Surrogate-model predictions

Formula & Case & Functional & Binding energy of the complex formed via La_Hf(-1) + Fe_i(-2) → La_Hf–Fe_i(-3) [eV] \\
\hline
monoclinic HfO2 & Fe interstitial beside a La atom occupying a Hf site & ML-predicted HSE06 & 0.06 \\